According to ML-r²SCAN+rVV10, tellurium yttrium oxynitride glass (Y/(Te+Y) = 0.35, N/(N+O) = 0.25) (remark: a learned potential made the glass) has a mean cationic coordination number ⟨CN⟩ of 4.9.
At the ML-r²SCAN+rVV10 level, titanium niobium oxynitride glass (Nb/(Ti+Nb) = 0.09, N/(N+O) = 0.22) (remark: a learned potential made the glass) shows a mean cationic coordination number ⟨CN⟩ of 5.5.
At the ML-r²SCAN+rVV10 level, amorphous Ti54Hf31Al15 oxide (remark: a learned potential made the glass) shows a mean cationic coordination number ⟨CN⟩ of 5.8.
According to ML-r²SCAN+rVV10, Si0.76Y0.2B0.04O1.88 glass (remark: a learned potential made the glass) has a mean cationic coordination number ⟨CN⟩ of 4.4.
According to ML-r²SCAN+rVV10, Ta0.78Al0.15Ti0.07O2.32 glass (remark: a learned potential made the glass) has a mean cationic coordination number ⟨CN⟩ of 5.4.
At the ML-r²SCAN+rVV10 level, Hf0.43Al0.36Si0.21O1.82 glass (remark: a learned potential made the glass) shows a mean cationic coordination number ⟨CN⟩ of 5.2.
At the ML-r²SCAN+rVV10 level, Si0.69In0.31O1.84 glass (remark: a learned potential made the glass) shows a mean cationic coordination number ⟨CN⟩ of 4.4.
According to ML-r²SCAN+rVV10, Ti0.62La0.2Nb0.18O1.99 glass (remark: a learned potential made the glass) has a mean cationic coordination number ⟨CN⟩ of 6.1.
At the ML-r²SCAN+rVV10 level, amorphous La41Mg32Ga17In10 oxide (remark: a learned potential made the glass) shows a mean cationic coordination number ⟨CN⟩ of 5.5.
At the ML-r²SCAN+rVV10 level, La0.67Al0.29Zr0.04O1.52 glass (remark: a learned potential made the glass) shows a mean cationic coordination number ⟨CN⟩ of 5.9.
According to ML-r²SCAN+rVV10, amorphous Hf50W32Sr18 oxide (remark: a learned potential made the glass) has a mean cationic coordination number ⟨CN⟩ of 6.0.
At the ML-r²SCAN+rVV10 level, amorphous Sn46Ta46Zn8 oxide (remark: a learned potential made the glass) shows a mean cationic coordination number ⟨CN⟩ of 5.7.
According to ML-r²SCAN+rVV10, amorphous Al40Si37Sr23 oxide (remark: a learned potential made the glass) has a mean cationic coordination number ⟨CN⟩ of 4.8.
According to ML-r²SCAN+rVV10, aluminum silicon hafnium oxynitride glass (Si/(Al+Si+Hf) = 0.32, Hf/(Al+Si+Hf) = 0.07, N/(N+O) = 0.5) (remark: a learned potential made the glass) has a mean cationic coordination number ⟨CN⟩ of 4.3.
According to ML-r²SCAN+rVV10, hafnium aluminum oxynitride glass (Al/(Hf+Al) = 0.45, N/(N+O) = 0.8) (remark: a learned potential made the glass) has a mean cationic coordination number ⟨CN⟩ of 4.9.
At the ML-r²SCAN+rVV10 level, In0.63Sn0.22Zn0.15Ox glass (remark: a learned potential made the glass) shows a mean cationic coordination number ⟨CN⟩ of 5.5.
At the ML-r²SCAN+rVV10 level, amorphous Mo47Y37In16 oxide (remark: a learned potential made the glass) shows a mean cationic coordination number ⟨CN⟩ of 5.9.
According to ML-r²SCAN+rVV10, Ge0.31Si0.28Al0.25Zr0.16O1.88 glass (remark: a learned potential made the glass) has a mean cationic coordination number ⟨CN⟩ of 4.5.
At the ML-r²SCAN+rVV10 level, Si0.4Al0.32B0.28O1.7 glass (remark: a learned potential made the glass) shows a mean cationic coordination number ⟨CN⟩ of 3.8.
According to ML-r²SCAN+rVV10, Bi0.83P0.1Al0.07O1.6 glass (remark: a learned potential made the glass) has a mean cationic coordination number ⟨CN⟩ of 5.0.
At the ML-r²SCAN+rVV10 level, amorphous In49Zn29W14Sn8 oxide (remark: a learned potential made the glass) shows a mean cationic coordination number ⟨CN⟩ of 5.3.
At the ML-r²SCAN+rVV10 level, Al0.51Sn0.49O1.75 glass (remark: a learned potential made the glass) shows a mean cationic coordination number ⟨CN⟩ of 5.3.
At the ML-r²SCAN+rVV10 level, Sn0.64P0.15Pb0.14In0.07O1.9 glass (remark: a learned potential made the glass) shows a mean cationic coordination number ⟨CN⟩ of 5.5.
At the ML-r²SCAN+rVV10 level, Si0.45Ba0.28Nb0.27O1.85 glass (remark: a learned potential made the glass) shows a mean cationic coordination number ⟨CN⟩ of 5.5.
According to ML-r²SCAN+rVV10, amorphous Ti58Nb23Si12W7 oxide (remark: a learned potential made the glass) has a mean cationic coordination number ⟨CN⟩ of 5.3.
According to ML-r²SCAN+rVV10, Mg0.58Te0.42O1.42 glass (remark: a learned potential made the glass) has a mean cationic coordination number ⟨CN⟩ of 4.6.
According to ML-r²SCAN+rVV10, Ta0.84B0.16O2.34 glass (remark: a learned potential made the glass) has a mean cationic coordination number ⟨CN⟩ of 5.3.
At the ML-r²SCAN+rVV10 level, amorphous K46Si41P13 oxide (remark: a learned potential made the glass) shows a mean cationic coordination number ⟨CN⟩ of 5.2.
According to ML-r²SCAN+rVV10, In0.65Ga0.19Mg0.16O1.42 glass (remark: a learned potential made the glass) has a mean cationic coordination number ⟨CN⟩ of 5.3.
According to ML-r²SCAN+rVV10, Si0.9Mg0.08Ta0.02O1.93 glass (remark: a learned potential made the glass) has a mean cationic coordination number ⟨CN⟩ of 4.0.
According to ML-r²SCAN+rVV10, amorphous Ti46Na34Ni20 oxide (remark: a learned potential made the glass) has a mean cationic coordination number ⟨CN⟩ of 5.4.
According to ML-r²SCAN+rVV10, Al0.94P0.06O1.56 glass (remark: a learned potential made the glass) has a mean cationic coordination number ⟨CN⟩ of 4.6.